ML-r²SCAN gives Sn9As6OS2 (P-1) a G of 20.1 GPa.

ML-r2SCAN+rVV10 gives Sr2La4P3O2 (I4/mmm) a G of 40.1 GPa.